Values estimated by a neural network for materials that may not exist (not simulated directly).

## Ba2IrSi (barium iridium silicide) (Pnma, no. 62), (201) face
ML-DFT (r2SCAN) results
WF: 2.27 eV

## MgIn2SnAs4 (magnesium indium tin arsenide) (I-42m, no. 121), (102) face
ML-RPBE results
hydrogen adsorption energy calculated with the RPBE functional: 0.04 eV

## SnS (Pnma), In on Sn's site
ML-hybrid DFT (HSE06) results
remark: further charges may be stable
charge-state transition level (0/-) referenced to the VBM: 0.32 eV

## Ca4Ga14AgPt (R-3m)
ML-DFT (r2SCAN) results
shear modulus: 30.7 GPa

## Rb2(NH3)2C2 (C2/m, no. 12)
ML-DFT (r2SCAN) results
shear modulus: 7.0 GPa

## Bi8Te9 (bismuth telluride) (R-3m, no. 166)
ML-r2SCAN+rVV10 results
remark: without LO-TO splitting
maximum zone-center phonon frequency (no LO-TO splitting): 145 1/cm

## amorphous SiO2/HfO2 with a mixed-oxide dipole layer (75% Sr, 25% Bi)
ML-DFT (r2SCAN) results
remark: a learned potential made the glass; this method failed a lab check; the HfO2 is largely crystalline
ΔV_T: -1.141 V

## Mn2Zn4B3N6Cl3(001) surface (C2/c, no. 15)
ML-DFT (r2SCAN) results
E_vac − E_VBM: 5.65 eV